Machine-learning estimates, not calculations

Crystal	Symmetry	System	Method	Migration barrier [eV]
SiC	P63mc	Au migration by the vacancy mechanism, 4H, on Si's site, paired with a vacancy of Si, charge -1	estimated r2SCAN meta-GGA	4.22
TiO2	I41/amd	Sb migration by the interstitial mechanism, anatase, charge +1	ML-estimated r2SCAN meta-GGA	1